Estimates from a network trained on simulations (not first-principles results):

At the ML-r2SCAN, quasi-harmonic to first order level, CaTiO3 (space group Cmcm) shows a r2SCAN-calculated average linear thermal expansivity at T = 300 K of 12 10⁻⁶/K.